Estimates for ideal, clean interfaces

TaIr<sub>3</sub>(100) on top of magnesium sulfide (100) | ML-estimated r²SCAN+rVV10 (remark: this method failed a lab check: work of separation) | W<sub>sep</sub> 1.73 J/m²
trigonal silica(10-11) on top of Ca<sub>3</sub>BiN(110) | ML-estimated r²SCAN+rVV10 | W<sub>sep</sub> 2.11 J/m²